Surrogate-model predictions (not simulated directly).

At the ML-r²SCAN+rVV10 level, Ba$_{2}$Zn$_{4}$InSb$_{4}$P [Amm2] shows a plasma frequency of 1.23 eV.
According to ML-HSE06 hybrid DFT, MgOs2O8 [P1] has a predicted band gap of 1.02 eV.
At the ML-HSE06 hybrid DFT level, a substitutional Sr impurity at the Hg site (Sr$_{\mathrm{Hg}}$) in Hg$_{3}$CdS$_{4}$ [I$\bar{4}$2m] (remark: further charges may be stable) shows a transition level above valence band (+1/0) of 0.01 eV.
At the ML-r²SCAN+rVV10 level, a dilute solid solution of gallium in copper (Cu) [R$\bar{3}$m] shows a heat of solution from its element of -0.39 eV.
At the ML-r2SCAN meta-GGA level, the (11-20) surface of Rb2Au3Bi2 [P-62c] shows a surface energy of 0.28 J/m2.
At the ML-r²SCAN+rVV10 level, La4NiTe4 [P-43m] shows a plasma frequency of 1.33 eV.
At the ML-r²SCAN+U level, LiNi(SeO$_{4}$)F [P$\bar{1}$] shows a mean electron mass of 0.69 m_e.
At the ML-r²SCAN with HSE06 band edges level, MgCu2 on AlN(10-10) (remark: this method failed a lab check) shows an electron barrier of 3.01 eV.
At the ML-r2SCAN meta-GGA level, a neutral vacant Al site (Va$_{\mathrm{Al}}$) in Zr$_{2}$RuAl$_{3}$ [P6$_{3}$/mmc] (Al-rich) shows a defect formation energy of 2.92 eV.
According to ML-r2SCAN meta-GGA, Ba$_{3}$Al$_{2}$Ge$_{2}$ [Immm] has a phonon-limited resistivity at 300 K of 98 μΩ cm.
At the ML-r²SCAN with HSE06's shift level, Si-Mg-B-O-N glass (cation ratio Si:Mg:B = 63:23:14, N/(N+O) = 0.6) (remark: a learned potential made the glass; this method failed a lab check) shows a predicted Tauc gap of 4.92 eV.
According to ML-r2SCAN meta-GGA, Sb2Te2W2SeO18 [I4/mmm] has a shear modulus of 75 GPa.